Estimates, from a fitted model

It is well established that the ML-estimated longitudinal speed of sound of Ni4Sb10.8Sn1.2 is 4.25 km/s.
Near room temperature, the ML-estimated longitudinal wave velocity of Be2CaSb2 is 5.1 km·s⁻¹.